Neural-network predictions:

When the (0001) surface of TiZn6Ga15Ag (P31m) is calculated with ML-BEEF-vdW, on RPBE's structures, the BEEF-vdW-computed energy of adsorption for HCOO is -1.0 eV.

We ran ML-r2SCAN meta-GGA on the (102) surface of Bi2IO4Y (P4/mmm, tetragonal) (from the bulk band edges) and found that its VBM depth below vacuum is 5.8 eV.

We ran ML-r2SCAN meta-GGA on the (11-2) surface of FeO4Sb (P-1, triclinic) and found that its surface formation energy is 1.1 J m-2.

When RuN4Pt5 (P4/mmm) is calculated with ML-r2SCAN meta-GGA, the bulk modulus B0 is 276 GPa.

When the KNbO3–AgTaO3 heterointerface, (001) orientation, at the in-plane lattice constant of PrScO3 is calculated with an ML model of a dielectric-dependent hybrid+SOC (remark: this method failed a lab check), the band offset VBM(KNbO3) − VBM(AgTaO3) is -0.4 eV.

We ran ML-r2SCAN+D3 on amorphous arsenic-antimony-sulfur (20 at.% As, 17 at.% Sb and 63 at.% S) (remark: a learned potential made the glass) and found that its estimated band gap excluding tail states is 1.9 eV.

When a Li-for-Ca substitution (Li_Ca) in CaGa2O4 (Pna2_1, orthorhombic) is calculated with ML-r2SCAN with HSE06 band edges (remark: further charges may be stable), the (0/1-) thermodynamic transition level above the valence band edge is 1.6 eV.

When a ScNiGa2/InP (001) Schottky junction is calculated with ML-r2SCAN with HSE06 band edges (remark: this method failed a lab check), the n-type SBH is 0.2 eV.

When 1L SnSe on a Cd (0001) electrode is calculated with ML-r2SCAN+rVV10 with HSE06 band edges (remark: this method failed a lab check), the n-type SBH is 0.6 eV.

We ran ML-r2SCAN meta-GGA on a-Si32Ta4.8O37.9N25.3 (remark: a learned potential made the glass) and found that its formation energy E_f is -2.0 eV per atom.

We ran ML-r2SCAN+rVV10 on As(BrH3)2F·2NH3 (Pnna, orthorhombic) and found that its mh* is 4 mₑ.

We ran ML-r2SCAN meta-GGA on CuAl2 on Si(110) and found that its γ_int is 1.0 J m-2.